Approximate values from a learned model (not first-principles results)

Formula & Theory & Remark & Result \\
\hline
MoO3(100) [Pnma] on top of Cu2ZnGeTe4(001) [I-4] & ML-r2SCAN+rVV10 with HSE06 band edges & - & valence-band offset (MoO3 minus Cu2ZnGeTe4) -2.71 eV \\
AlN(10-10) [P6_3mc] on top of ZrO2(11-1) [P2_1/c] & ML-r2SCAN+rVV10 with HSE06 band edges & - & valence-band offset (AlN minus ZrO2) 1.11 eV \\
BaCu4S3(010) [Cmcm] on top of SrTiO3(100) [Pm-3m] & ML-r2SCAN+rVV10 with HSE06 band edges & - & valence-band offset (BaCu4S3 minus SrTiO3) 2.58 eV \\
SrSnO3(010) [Pnma] on top of ThOSe(001) [P4/nmm] & ML-r2SCAN+rVV10 with HSE06 band edges & - & valence-band offset (SrSnO3 minus ThOSe) -0.98 eV \\
RbHoS2(10-11) [R-3m] on top of Si3N4(10-10) [P31c] & ML-r2SCAN+rVV10 with HSE06 band edges & 4f levels left out & valence-band offset (RbHoS2 minus Si3N4) 0.31 eV \\
P63mc AlN(11-20) on P63mc ZnS(10-10) [4H polytype] & ML-r2SCAN+rVV10 with HSE06 band edges & - & valence-band offset (AlN minus ZnS) -0.90 eV \\
RbPrSe2(0001) [R-3m] on top of OsAl2(001) [I4/mmm], lattice match 3 & ML-r2SCAN+rVV10 with HSE06 band edges & 4f levels left out & valence-band offset (RbPrSe2 minus OsAl2) 0.63 eV \\
YScO3(001) [Pnma] on top of DyCl3(010) [Cmcm] & ML-r2SCAN+rVV10 with HSE06 band edges & 4f levels left out & valence-band offset (YScO3 minus DyCl3) 1.87 eV \\
CdS(11-20) [P6_3mc] on top of Si(100) [Fd-3m] & ML-r2SCAN+rVV10 with HSE06 band edges & - & valence-band offset (CdS minus Si) -1.40 eV \\
Pnma SrSnO3(010) on P63/mmc MoSe2(0001) & ML-r2SCAN+rVV10 with HSE06 band edges & - & valence-band offset (SrSnO3 minus MoSe2) -1.27 eV \\
InP(110) [F-43m] on top of SnO2(101) [P4_2/mnm], lattice match 4 & ML-r2SCAN+rVV10 with HSE06 band edges & - & valence-band offset (InP minus SnO2) 2.26 eV \\
P-4m2 InGaSb2(001) [zincblende (100)] on P21/c La2SiO5(010) & ML-r2SCAN+rVV10 with HSE06 band edges & - & valence-band offset (InGaSb2 minus La2SiO5) 3.86 eV \\
Fm-3m HfO2(111) on P21/c La2SiO5(100) & ML-r2SCAN+rVV10 with HSE06 band edges & - & valence-band offset (HfO2 minus La2SiO5) -0.16 eV \\
I-42m Cu2WS4(001) on 4H SiC(11-20) & ML-r2SCAN+rVV10 with HSE06 band edges & - & valence-band offset (Cu2WS4 minus SiC) -0.44 eV \\
F-43m SiC(110) on F-43m GaP(110) & ML-r2SCAN+rVV10 with HSE06 band edges & - & valence-band offset (SiC minus GaP) -0.82 eV \\
Pr2O2Te(101) [I4/mmm] on top of La2O3(0001) [P-3m1] & ML-r2SCAN+rVV10 with HSE06 band edges & 4f levels left out & valence-band offset (Pr2O2Te minus La2O3) 2.52 eV \\
P-4m2 InGaP2(001) [zincblende (100)] on Fm-3m CaO(100) & ML-r2SCAN+rVV10 with HSE06 band edges & - & valence-band offset (InGaP2 minus CaO) 2.39 eV \\
Nd2O2Te(103) [I4/mmm] on top of Mg2Sn(111) [Fm-3m] & ML-r2SCAN+rVV10 with HSE06 band edges & 4f levels left out & valence-band offset (Nd2O2Te minus Mg2Sn) -1.71 eV \\
Fddd BaAu2P4(011) on Fd-3m CoCr2O4(110) & ML-r2SCAN+rVV10 with HSE06 band edges & - & valence-band offset (BaAu2P4 minus CoCr2O4) 1.61 eV \\
SrIn2P2(0001) [P6_3/mmc] on top of Ge(111) [Fd-3m], lattice match 2 & ML-r2SCAN+rVV10 with HSE06 band edges & - & valence-band offset (SrIn2P2 minus Ge) -0.16 eV \\
PdSe2(001) [Pbca] on top of MoSe2(0001) [P6_3/mmc] & ML-r2SCAN+rVV10 with HSE06 band edges & - & valence-band offset (PdSe2 minus MoSe2) 0.31 eV \\
LiNbO2(0001) [P6_3/mmc] on top of SrNb2O6(010) [P2_1/c] & ML-r2SCAN+rVV10 with HSE06 band edges & - & valence-band offset (LiNbO2 minus SrNb2O6) 4.10 eV \\
R-3m RbErO2(10-11) on Pbam Ca2SnO4(010), fit 2 & ML-r2SCAN+rVV10 with HSE06 band edges & 4f levels left out & valence-band offset (RbErO2 minus Ca2SnO4) 0.02 eV \\
RbPrSe2(0001) [R-3m] on top of NaMgF3(010) [Pnma] & ML-r2SCAN+rVV10 with HSE06 band edges & 4f levels left out & valence-band offset (RbPrSe2 minus NaMgF3) 6.65 eV \\
BAsO4(100) [I-4] on top of AlInN2(100) [Pmc2_1] [wurtzite (11-20)] & ML-r2SCAN+rVV10 with HSE06 band edges & - & valence-band offset (BAsO4 minus AlInN2) -3.18 eV \\
CaMoO4(001) [I4_1/a] on top of Zn2V2O7(111) [C2/m] & ML-r2SCAN+rVV10 with HSE06 band edges & - & valence-band offset (CaMoO4 minus Zn2V2O7) -0.62 eV \\
MnSe(100) [Fm-3m] on top of BeTe(110) [F-43m] & ML-r2SCAN+rVV10 with HSE06 band edges & - & valence-band offset (MnSe minus BeTe) -0.06 eV \\
MgS(100) [Fm-3m] on top of PrCuS2(110) [P2_1/c] & ML-r2SCAN+rVV10 with HSE06 band edges & 4f levels left out & valence-band offset (MgS minus PrCuS2) -1.07 eV \\
ZrO2(100) [P4_2/nmc] on top of MoSe3(001) [P2_1/m], lattice match 2 & ML-r2SCAN+rVV10 with HSE06 band edges & - & valence-band offset (ZrO2 minus MoSe3) -1.28 eV \\
Ca3VN3(100) [Cmcm] on top of ZnS(110) [F-43m] & ML-r2SCAN+rVV10 with HSE06 band edges & - & valence-band offset (Ca3VN3 minus ZnS) 1.74 eV \\
ZrO2(111) [Fm-3m] on top of Ba2Bi2O5(011) [P2_1/c] & ML-r2SCAN+rVV10 with HSE06 band edges & - & valence-band offset (ZrO2 minus Ba2Bi2O5) -1.95 eV \\
Fm-3m Ar(100) on R-3c Al2O3(0001) & ML-r2SCAN+rVV10 with HSE06 band edges & - & valence-band offset (Ar minus Al2O3) -4.02 eV \\